ML-r2SCAN meta-GGA predicts that Fe4Nb3Sc (Pmmm, no. 47) has an absorptive part ε2 of the interband dielectric function averaged from 800 to 2500 nm of 38.4.
ML-r2SCAN meta-GGA gives Au2Ag2Pd5 (P-1, no. 2) an absorptive part ε2 of the interband dielectric function averaged from 800 to 2500 nm of 41.6.
ML-r2SCAN meta-GGA gives Cu4NiMg5 (P4/mmm, no. 123) an absorptive part ε2 of the interband dielectric function averaged from 800 to 2500 nm of 24.5.
ML-r2SCAN meta-GGA predicts that PtLaCa (Imm2, no. 44) has an absorptive part ε2 of the interband dielectric function averaged from 800 to 2500 nm of 30.4.